# Estimates from a network trained on simulations

- Ca4GeAs4 (space group P42/nmc, No. 137): ML-r²SCAN+rVV10 hole effective mass mh* 0.78 m_0
- amorphous Si96Y4 oxide: an ML model of a learned potential specific mass 2.28 g cm⁻³
- Mn13Fe3 (space group P4/mmm, No. 123): ML-r²SCAN+rVV10, quasi-harmonic to first order r²SCAN orientation-averaged coefficient of linear thermal expansion at 300 K 14.3 ppm/°C
- doubly ordered perovskite NaLaMgWO6 (space group P21, No. 4): ML-r2SCAN static εr 19.4
- La2Rh3Ge (space group R-3m): ML-r2SCAN estimated Eg 0.00 eV
- NbMoSe5 (space group P21/m, No. 11): ML-r²SCAN+rVV10 formation energy from the elements -0.73 eV per atom
- amorphous La0.52Mg0.38Si0.1O1.36: ML-r2SCAN (remark: a learned potential made the glass) dielectric constant κ (static) 19.2
- Co2In2O7 (space group I41/amd, No. 141), at 300 K: ML-r²SCAN+U lattice contribution to thermal conductivity in the isotopically pure limit 5.5 W/(m K)
- Cs3Ba2NpSe6 (space group P21): ML-HSE06 estimated Eg 1.29 eV
- amorphous Te0.63Al0.21Ta0.12La0.04O1.935: ML-r²SCAN+rVV10 (remark: a learned potential made the glass) gravimetric density 5.44 g cm⁻³
- Fe3Si deposited on 4H-SiC(0001): ML-r2SCAN specific interface energy γi 2.89 J/m²
- (100) Fr3PdF5 surface (space group P4/mbm, No. 127): ML-r²SCAN+rVV10 ionization energy 4.91 eV
- In0.6875Al0.3125As0.25Sb0.75/MgSe1−xTex (x = 0.5) heterostructure on a (001) InP substrate: ML-HSE06+SOC (remark: this method failed a lab check) valence band offset of In0.6875Al0.3125As0.25Sb0.75 with respect to MgSe0.5Te0.5 1.69 eV
- Ge2Sb2O7 (space group P-1, No. 2): ML-r2SCAN estimated Eg 3.65 eV
- PtS2(0001) deposited on Ca4Al6O13(100): ML-r²SCAN+rVV10 (remark: this method failed a lab check) work of separation per unit area 0.28 J/m²
- amorphous Nb0.33Si0.33B0.19Ca0.15O1.92: ML-r²SCAN+rVV10 (remark: a learned potential made the glass) energy of formation from the elements -2.90 eV per atom